Surrogate-model predictions

| crystal | functional | remark | result |
|---|---|---|---|
| tetragonal MgGeP2(110) covered by hexagonal CoSn(10-10) | surrogate r2SCAN+rVV10 | this method failed a lab check: work of separation | ideal work of separation (W_sep) 2.09 J/m2 |
| tetragonal Ba2TiSi2O8(110) covered by hexagonal Ti3SiC2(0001) | surrogate r2SCAN+rVV10 | this method failed a lab check: work of separation | ideal work of separation (W_sep) 2.32 J/m2 |
| cubic IrSb3(110) covered by cubic YPtSb(110) | surrogate r2SCAN+rVV10 | - | ideal work of separation (W_sep) 1.88 J/m2 |
| cubic LaNi2(110) covered by cubic TmTl(110) | surrogate r2SCAN+rVV10 | - | ideal work of separation (W_sep) 2.5 J/m2 |
| P4/mmm FeNi(100) on F-43m GaN(110) | surrogate r2SCAN+rVV10 | this method failed a lab check: work of separation | ideal work of separation (W_sep) 2.32 J/m2 |
| P2/c ZnWO4(010) on P-3m1 CaZn2P2(0001) | surrogate r2SCAN+rVV10 | - | ideal work of separation (W_sep) 0.52 J/m2 |
| Fd-3m HfMo2(110) on C2/c Ta6S(10-1) | surrogate r2SCAN+rVV10 | - | ideal work of separation (W_sep) 5.2 J/m2 |
| Im-3m W(110) on P6/mmm BaAg5(0001) | surrogate r2SCAN+rVV10 | - | ideal work of separation (W_sep) 2.89 J/m2 |
| tetragonal PrOI(001) covered by rhombohedral CaCN2(01-12) | surrogate r2SCAN+rVV10 | - | ideal work of separation (W_sep) 0.22 J/m2 |
| monoclinic Pt6Si5(001) covered by tetragonal MnIr(110) | surrogate r2SCAN+rVV10 | - | ideal work of separation (W_sep) 3.96 J/m2 |
| orthorhombic CuTe(001) covered by orthorhombic YGe3(021) | surrogate r2SCAN+rVV10 | - | ideal work of separation (W_sep) 0.41 J/m2 |
| Au(001)/MoC(10−11) | surrogate r2SCAN+rVV10 | this method has passed no lab check, and failed one on pairs that react | separation work 2.87 J/m2 |
| cubic HoRh(111) covered by tetragonal Hf2Si(101) | surrogate r2SCAN+rVV10 | - | ideal work of separation (W_sep) 3.87 J/m2 |
| monoclinic HfTe3(001) covered by tetragonal Mo3B2(110) | surrogate r2SCAN+rVV10 | - | ideal work of separation (W_sep) 1.97 J/m2 |
| tetragonal SrHBr(001) covered by orthorhombic FeAl3Si2(001) | surrogate r2SCAN+rVV10 | this method failed a lab check: work of separation | ideal work of separation (W_sep) 0.32 J/m2 |
| hexagonal MoSe2(0001) covered by cubic VTc(111) | surrogate r2SCAN+rVV10 | this method failed a lab check: work of separation | ideal work of separation (W_sep) 1.44 J/m2 |